crystal; method; remark; Young's modulus [GPa]
amorphous Sn82Al10Ag8 oxide; ML-r²SCAN+rVV10; a learned potential made the glass; 125